Estimates, from a fitted model

Each compound, then its ML-estimated thermal conductivity [W/(m K)]
Ca$_{2}$Ga$_{2}$O$_{5}$ = 4.39
Ti$_{3}$Ru$_{3}$Sb$_{4}$ [I$\bar{4}$3d] = 4.42
EuSn$_{3}$Co$_{2}$ = 2.88
HfLi$_{4}$Ge$_{2}$ = 1.96
CeOBiTe$_{2}$ = 0.71
Mn2GeO5 = 4.02
Ta$_{6}$FePd$_{2}$O$_{18}$ = 3.56
Ge$_{3}$As$_{4}$ = 5.1